Estimates, from a fitted model

# ML-estimated refractive index n; ML-estimated thermal conductivity [W/(m K)]
(NH4)2PdCl6 1.8, 1.58
Sr3Yb2Cl2O5 1.8, 2.77
Mn0.552Sn0.273Ca0.1715Sr0.0035F2 1.5, 1.24
V8Cd5Zn6O31 2.1, 2.13
rhombohedral Ti7Sr2O16 [R-3, No. 148] 2.4, 2.00
In6PbSe10 3.0, 0.76
PtZr3Cs2Cl18 1.8, 0.73
Nd0.15La0.85Br3 2.0, 0.67
FeMnHo2O6 2.3, 2.79
FeH2SnO2F3 1.7, 1.64
NdRbS2O8 1.7, 1.76
Sc2Te3O12 2.0, 8.0
CaTe4H2O12 2.0, 1.68
H4ZnO2F2 1.5, 1.95
Zn3Al2Si3O12 1.8, 3.86
Na2LaB4ClO8 1.6, 2.21
Ge0.9Si0.1O2 1.7, 8.0
AgInSCl2 2.1, 0.61
Cr2NiCs2O8 1.9, 1.72
Na2AlFe0.7B0.3O4 1.7, 3.14
Y1.84Sc0.16O3 1.9, 7.8
MgBaGeO4 1.7, 2.49
Gd3Lu5O12 2.0, 4.39
cubic NbLiK2F6 [Fm-3m, No. 225] 1.5, 1.67
Zn4CaBa2SiP6 3.3, 1.36
RbCa2SmGeTe6 2.8, 0.56
LiTeF5 1.5, 0.92
N2H8Ir0.9Ru0.1F6 1.5, 2.08
SeI2O4F4 1.8, 0.86
Ru4S11 3.6, 12.5
ClMnS1.7Se0.3Sb 2.8, 1.03
C4Na6Ni2O16S 1.6, 1.92